ML estimates for possibly hypothetical materials (not simulated directly).

[ML-r2SCAN meta-GGA] crystalline ScWC2 on amorphous ZrO2 with 7 O/nm² between them (remark: a learned potential made the glass; this method failed a lab check): metal gate effective work function = 3.78 eV
[ML-r2SCAN meta-GGA] crystalline Ru3Tl electrode on amorphous Al2O3 (remark: a learned potential made the glass; this method failed a lab check): metal gate effective work function = 4.57 eV
[ML-r2SCAN meta-GGA] AlLu electrode on amorphous ZrO2, interfacial oxygen 4.5 nm⁻² (remark: a learned potential made the glass; this method failed a lab check): metal gate effective work function = 3.50 eV
[ML-r2SCAN meta-GGA] Ba3Sr electrode on amorphous HfO2 (remark: a learned potential made the glass; this method failed a lab check): metal gate effective work function = 3.25 eV
[ML-r2SCAN meta-GGA] largely disordered AgHf electrode on amorphous ZrO2 (remark: a learned potential made the glass; this method failed a lab check): metal gate effective work function = 3.62 eV
[ML-r2SCAN meta-GGA] HfNb electrode on amorphous Al2O3 (remark: a learned potential made the glass; this method failed a lab check): metal gate effective work function = 3.71 eV
[ML-r2SCAN meta-GGA] Sc3Sr electrode on amorphous ZrO2 (remark: a learned potential made the glass; this method failed a lab check): metal gate effective work function = 3.52 eV
[ML-r2SCAN meta-GGA] crystalline RuTi electrode on amorphous ZrO2 (remark: a learned potential made the glass; this method failed a lab check): metal gate effective work function = 3.83 eV
[ML-r2SCAN meta-GGA] crystalline Sc3ZrN4 electrode on amorphous Al2O3, interfacial oxygen 4.5 nm⁻² (remark: a learned potential made the glass; this method failed a lab check): metal gate effective work function = 4.54 eV
[ML-r2SCAN meta-GGA] Fe3Zr on amorphous SiO2 (remark: a learned potential made the glass; this method failed a lab check): metal gate effective work function = 3.79 eV
[ML-r2SCAN meta-GGA] TiY electrode on amorphous Al2O3, interfacial oxygen 4.5 nm⁻² (remark: a learned potential made the glass; this method failed a lab check): metal gate effective work function = 3.24 eV
[ML-r2SCAN meta-GGA] Cd3Si electrode on amorphous ZrO2, interfacial oxygen 4.5 nm⁻² (remark: a learned potential made the glass; this method failed a lab check): metal gate effective work function = 4.39 eV
[ML-r2SCAN meta-GGA] crystalline NiC on amorphous Al2O3 (remark: a learned potential made the glass; this method failed a lab check): metal gate effective work function = 4.43 eV
[ML-r2SCAN meta-GGA] crystalline Ta3WN4 on amorphous Al2O3 with 7 O/nm² between them (remark: a learned potential made the glass; this method failed a lab check): metal gate effective work function = 5.71 eV
[ML-r2SCAN meta-GGA] largely disordered AuTi electrode on amorphous HfO2, interfacial oxygen 2 nm⁻² (remark: a learned potential made the glass; this method failed a lab check): metal gate effective work function = 3.94 eV
[ML-r2SCAN meta-GGA] HfLa on amorphous HfSiO4 (remark: a learned potential made the glass; this method failed a lab check): metal gate effective work function = 3.70 eV
[ML-r2SCAN meta-GGA] Ru3Mg electrode on amorphous HfO2 (remark: a learned potential made the glass; this method failed a lab check): metal gate effective work function = 3.62 eV
[ML-r2SCAN meta-GGA] crystalline TiC electrode on amorphous HfSiO4, interfacial oxygen 7 nm⁻² (remark: a learned potential made the glass; this method failed a lab check): metal gate effective work function = 4.14 eV
[ML-r2SCAN meta-GGA] SrZr on amorphous HfO2 (remark: a learned potential made the glass; this method failed a lab check): metal gate effective work function = 3.25 eV
[ML-r2SCAN meta-GGA] crystalline IrNb electrode on amorphous HfO2 (remark: a learned potential made the glass; this method failed a lab check): metal gate effective work function = 4.19 eV
[ML-r2SCAN meta-GGA] Ir3Tc electrode on amorphous ZrO2, interfacial oxygen 4.5 nm⁻² (remark: a learned potential made the glass; this method failed a lab check): metal gate effective work function = 5.15 eV
[ML-r2SCAN meta-GGA] largely disordered Zn3Ca electrode on amorphous Al2O3, interfacial oxygen 4.5 nm⁻² (remark: a learned potential made the glass; this method failed a lab check): metal gate effective work function = 3.68 eV
[ML-r2SCAN meta-GGA] crystalline WC electrode on amorphous HfSiO4, interfacial oxygen 2 nm⁻² (remark: a learned potential made the glass; this method failed a lab check): metal gate effective work function = 5.17 eV
[ML-r2SCAN meta-GGA] crystalline WN electrode on amorphous HfSiO4 (remark: a learned potential made the glass; this method failed a lab check): metal gate effective work function = 4.51 eV
[ML-r2SCAN meta-GGA] PbPt on amorphous Al2O3 (remark: a learned potential made the glass; this method failed a lab check): metal gate effective work function = 4.16 eV
[ML-r2SCAN meta-GGA] CuRu electrode on amorphous Al2O3 (remark: a learned potential made the glass; this method failed a lab check): metal gate effective work function = 4.19 eV
[ML-r2SCAN meta-GGA] BaLa electrode on amorphous SiO2 (remark: a learned potential made the glass; this method failed a lab check): metal gate effective work function = 2.83 eV
[ML-r2SCAN meta-GGA] largely disordered AlIr electrode on amorphous HfO2 (remark: a learned potential made the glass; this method failed a lab check): metal gate effective work function = 4.05 eV
[ML-r2SCAN meta-GGA] crystalline Ni3Rh electrode on amorphous ZrO2 (remark: a learned potential made the glass; this method failed a lab check): metal gate effective work function = 4.60 eV
[ML-r2SCAN meta-GGA] Mo electrode on amorphous ZrO2, interfacial oxygen 2 nm⁻² (remark: a learned potential made the glass; this method failed a lab check): metal gate effective work function = 4.08 eV
[ML-r2SCAN meta-GGA] crystalline MoAlN2 electrode on amorphous ZrO2 (remark: a learned potential made the glass; this method failed a lab check): metal gate effective work function = 3.65 eV
[ML-r2SCAN meta-GGA] crystalline HfTiN2 electrode on amorphous ZrO2 (remark: a learned potential made the glass; this method failed a lab check): metal gate effective work function = 3.54 eV